Machine-learning estimates for materials that may not exist (not calculations)

Within ML-r²SCAN, Y<sub>3</sub>Cu<sub>2</sub>Ni<sub>4</sub> (space group #205) is found to have an absorption of a small sphere in water (700 to 1350 nm) of 4.47 μm²/μm³.
Sr<sub>3</sub>Ag<sub>7</sub>Zn<sub>2</sub> (space group #166) was studied in ML-r²SCAN, where its absorption of a small sphere in water (700 to 1350 nm) equals 3.04 μm²/μm³.